According to ML-DFT-r2SCAN, Pd1 Pt9 Ta2 (space group C2/m) has a maximum plasma frequency of 3.56 eV.
According to ML-DFT-r2SCAN, CaCuPd4Au12 (space group Cmc21) has a maximum plasma frequency of 5.09 eV.
According to ML-DFT-r2SCAN, Ga5 Pd1 Rh4 (space group P4/mmm) has a maximum plasma frequency of 4.91 eV.
At the ML-DFT-r2SCAN level, Ga3 Y1 Zn1 (space group I-4m2) shows a maximum plasma frequency of 4.66 eV.
According to ML-DFT-r2SCAN, Cu7 Ge3 Mg3 Sc3 (space group R-3) has a maximum plasma frequency of 3.67 eV.
According to ML-DFT-r2SCAN, Ga7 Pd2 Y3 (space group Aea2) has a maximum plasma frequency of 4.58 eV.
According to ML-DFT-r2SCAN, Al4 Ni4 Pd3 (space group Immm) has a maximum plasma frequency of 4.88 eV.
According to ML-DFT-r2SCAN, Ag5 F2 S1 (space group Cm) has a maximum plasma frequency of 3.94 eV.
At the ML-DFT-r2SCAN level, Pd3 Y1 (space group I4/mmm) shows a maximum plasma frequency of 4.26 eV.
At the ML-r²SCAN+rVV10 level, La6NiIr (space group Amm2) shows a maximum plasma frequency of 2.56 eV.
At the ML-DFT-r2SCAN level, Al11 Ba1 Ga1 (space group C2/m) shows a maximum plasma frequency of 7.74 eV.
At the ML-DFT-r2SCAN level, In4 Ni4 Rh4 Sc3 Ti1 (space group P-62m) shows a maximum plasma frequency of 3.56 eV.
According to ML-DFT-r2SCAN, Co1 Sb1 Ti1 (space group Pnma) has a maximum plasma frequency of 1.12 eV.
At the ML-DFT-r2SCAN level, Fe1 Mn3 V2 (space group P63/mmc) shows a maximum plasma frequency of 2.55 eV.
According to ML-DFT-r2SCAN, B1 Co1 Ti1 (space group Ima2) has a maximum plasma frequency of 3.54 eV.
At the ML-DFT-r2SCAN level, Ca1 Si3 Zn2 (space group P6/mmm) shows a maximum plasma frequency of 6.23 eV.
At the ML-DFT-r2SCAN level, Dy8Al7PtAu4 (space group Cmcm) shows a maximum plasma frequency of 3.43 eV.
According to ML-DFT-r2SCAN, W2Rh4Ir3 (space group C2/m) has a maximum plasma frequency of 4.75 eV.
According to ML-DFT-r2SCAN, MnCu4Ni2W (space group Pmc21) has a maximum plasma frequency of 3.69 eV.
At the ML-DFT-r2SCAN level, ScNiIn (space group Pmma) shows a maximum plasma frequency of 4.71 eV.
At the ML-DFT-r2SCAN level, Ag1 La4 Pt2 (space group Cc) shows a maximum plasma frequency of 1.81 eV.
At the ML-DFT-r2SCAN level, Co15 Ga3 Pt5 Sn1 (space group P-1) shows a maximum plasma frequency of 4.30 eV.
According to ML-DFT-r2SCAN, As12 Pt8 Ti3 W1 (space group I-4m2) has a maximum plasma frequency of 2.99 eV.
According to ML-DFT-r2SCAN, ZnSnRuPt6W (space group I4/mmm) has a maximum plasma frequency of 3.62 eV.